Estimates for ideal, clean interfaces

According to ML-r²SCAN+rVV10, R3m NiS(022̄1) on a Fm3̄m YN(100) substrate (remark: this method failed a lab check: work of separation) has a work of separation W_sep of 1.36 J m-2. According to ML-r²SCAN+rVV10, P3̄m1 HfTe₂(0001) on a P6₃/mmc Al₅C₃N(0001) substrate (remark: this method failed a lab check: work of separation) has a work of separation W_sep of 0.44 J m-2. At the ML-r²SCAN+rVV10 level, Fm3̄m DyH₂(110) on a P4/nmm CuMnAs(001) substrate shows a work of separation W_sep of 2.15 J m-2. At the ML-r²SCAN+rVV10 level, P3̄m1 NiTe₂(0001) on a P4/nmm ThOS(001) substrate (remark: this method failed a lab check: work of separation) shows a work of separation W_sep of 0.35 J m-2.